Estimates from a network trained on simulations for materials that may not exist (not simulated directly).

orthorhombic Cu1 Pb1 Sc1 Se1 Te2 (space group Cmcm, no. 63); ML-DFT-HSE06; estimated minimum direct band gap with spin-orbit coupling 1.22 eV